Read every value below as a machine-learned estimate of what the stated method would give, not as a calculation or measurement. Some random noise has been added.

ML-predicted r2SCAN | amorphous Ge₀.₃Si₀.₇O₂ on Si(001) with an interstitial Nb atom at the interface (remark: an idealized interface; a learned potential made the glass) | segregation energy (minimum dopant energy over interface sites minus its energy within the semiconductor) | -4.0 eV
Evaluating the segregation energy (dopant energy at the best interface site minus that inside the semiconductor) for AuSn on Si(001) with the Al_i defect at the interface (remark: an idealized interface) with ML-predicted r2SCAN gives -2.2 eV.
The segregation energy (negative when the best interface site is more stable than a site inside the semiconductor) for interstitial Ta at the interface between Mn₅Ge₃ (Mn5Si3 type) and SiGe(110) (remark: an idealized interface), according to ML-predicted r2SCAN, is -2.6 eV.
Within the ML-predicted r2SCAN approximation, the interfacial segregation energy for the Ru_i defect at the RhO₂/Si(110) interface (remark: an idealized interface) takes the value about -2.1 eV.
Going by ML-predicted r2SCAN, the interfacial dopant segregation energy for Ga on a host lattice site at the Si(111) face beneath a layer of PdGe (remark: an idealized interface) should be -1.1 eV.
